Formula; Symmetry; Method; Modulus of rigidity [GPa]
FePtSb2U2; R3m; ML-r2SCAN; 44.2
Fe2Nb5Sn10Ti3; R-3c; ML-r2SCAN; 62